ML-r²SCAN predicts that orthorhombic NaTbMnGa6 (Pmmn, no. 59) has a permittivity at 633 nm (ε2) of 26.
ML-r²SCAN gives LiSbP2O7 (C2) a predicted gap slope with log volume of -1.3 eV.
ML-r²SCAN+U predicts that rhombohedral Cs2LiSn3F12 (R-3m, no. 166) has a hole mass (in the ab plane) of 4 m_e.
ML-r²SCAN shifted to the HSE06 gap gives trigonal KPd2S3 (P-3m1, no. 164) a birefringence at 589 nm of 1.3.
ML-r²SCAN with HSE06 band edges gives interstitial F in RaSnF6 (Fm-3m) (in the growth that favours it most) (remark: further charges may be stable) a formation energy with Fermi level at valence band top (charge -1) of 4.4 eV.
ML-r²SCAN gives LuGeNbO6 (Cm) a widest phonon gap of 10 cm-1.
ML-r²SCAN predicts that tetragonal Ca2MgCoN (P4/mmm, no. 123) has a states at Fermi level of 0.40 per eV per atom.
ML-r²SCAN predicts that rhombohedral Bi3InS6 (R-3, no. 148) has a vibrational free energy (50 K) of 27 meV/atom.
ML-r²SCAN gives Mg3Ta3Au4 (P4/mmm) an interband ε2 (1 eV) of 44.
ML-r²SCAN predicts that Be4S3Se (P-4m2) has a distance to the next conduction band of 0.4 eV.
ML-HSE06 predicts that Ni on Ag's site in SrAg2SiS4 (I222) (remark: further charges may be stable) has a transition level below conduction band (0/-1) of 0.5 eV.
ML-r²SCAN gives orthorhombic NbV2Pt (Ama2, no. 40) an interband ε2 (2 eV) of 37.
ML-r²SCAN gives orthorhombic Au5Pt6P (Immm, no. 71) a states at the Fermi level of 0.37 per eV per atom.
ML-r²SCAN+rVV10 and r²SCAN gives triclinic BaAg2GeSeS3 (P1, no. 1) a largest longitudinal g of 49 mV m/N.
ML-r²SCAN + SOC gives monoclinic K3Li2InO4 (P21/c, no. 14) a conduction spin splitting coefficient α of 0.000 eV Å.
ML-r²SCAN+U gives rhombohedral MnGe(BO3)2 (R-3, no. 148) (temp. 300 K) a median lifetime (heat carriers) of 9 ps.
ML-r²SCAN+rVV10 gives orthorhombic TiP2S7 (Fddd, no. 70) (temp. 300 K) a median speed (heat carriers) of 2.3 km/s.
ML-r²SCAN predicts that Nb2NiS (P63/mmc) has a net moment of 0.00 μB per atom.
ML-r²SCAN predicts that rhombohedral NiAu3Sb8 (R-3, no. 148) has a permittivity at 633 nm (ε1) of -6.
ML-r²SCAN+rVV10 predicts that Ag(100) on top of FeRh(100) has a contact potential of 0.0 eV.
ML-r²SCAN predicts that rhombohedral Sr2ZrAgHgO5 (R3m, no. 160) has a Debye temperature of the mean phonon frequency of 485 K.
ML-r²SCAN + SOC predicts that rhombohedral Rb4Gd3BiS8 (R-3m, no. 166) has a valence spin splitting coefficient α of 0.000 eV Å.
ML-r²SCAN + SOC gives orthorhombic Rb2Ni3Se4 (Fddd, no. 70) a valence spin splitting coefficient α of 0.000 eV Å.
ML-r²SCAN+rVV10 shifted to the HSE06 gap gives triclinic Ho2Se5O13 (P-1, no. 2) an efficiency of an ideal solar cell 0.5 μm thick by direct absorption of 0 %.